Estimated by a model fitted to DFT

At the ML-estimated r²SCAN+rVV10 level, P-3m1 Ni2In3(01-11) on Fm-3m PaN(100) shows a separation work of 1.82 J/m2. At the ML-estimated r²SCAN+rVV10 level, Pm-3n Mo3Ge(111) on Fm-3m Rh(111) shows a separation work of 5.02 J/m2. At the ML-estimated r²SCAN+rVV10 level, cubic ZrO₂(111) covered by YRh₂(111) (remark: this method failed a lab check: work of separation) shows a separation work of 1.93 J/m2. According to ML-estimated r²SCAN+rVV10, tetragonal GeO₂(101) covered by Ga(001) (remark: this method failed a lab check: work of separation) has a separation work of 1.27 J/m2. According to ML-estimated r²SCAN+rVV10, RbErO₂(10-14) covered by PbS(110) has a separation work of 0.63 J/m2. At the ML-estimated r²SCAN+rVV10 level, Ba₂SnO₄(001) covered by Ca₃PN(100) shows a separation work of 0.83 J/m2. At the ML-estimated r²SCAN+rVV10 level, CuSbS₂(001) covered by OsP₂(001) shows a separation work of 1.36 J/m2. According to ML-estimated r²SCAN+rVV10, Zr₅Te₄(110) covered by bcc W(100) has a separation work of 2.64 J/m2. At the ML-estimated r²SCAN+rVV10 level, Ge₂ON₂(110) covered by IrSi(011) (remark: this method failed a lab check: work of separation) shows a separation work of 2.46 J/m2. At the ML-estimated r²SCAN+rVV10 level, Hf₃Al₃C₅(0001) covered by V₈N(110) shows a separation work of 3.45 J/m2. At the ML-estimated r²SCAN+rVV10 level, Pb₂OClF(010) covered by CuGaO₂(01-12) shows a separation work of 0.64 J/m2. At the ML-estimated r²SCAN+rVV10 level, LiZn(111) covered by TaC(100) shows a separation work of 1.48 J/m2. At the ML-estimated r²SCAN+rVV10 level, β-W(110) covered by TaO₂(100) shows a separation work of 2.37 J/m2. According to ML-estimated r²SCAN+rVV10, Pm-3m SrZrO3(110) on F-43m ZnSe(110) has a separation work of 1.15 J/m2. At the ML-estimated r²SCAN+rVV10 level, Im-3m Ra(100) on R-3c Cr2O3(01-12) (remark: this method failed a lab check: work of separation) shows a separation work of 1.4 J/m2. According to ML-estimated r²SCAN+rVV10, Pm-3n Cr3Si(100) on Fddd BaAu2P4(001) (remark: this method failed a lab check: work of separation) has a separation work of 3.27 J/m2.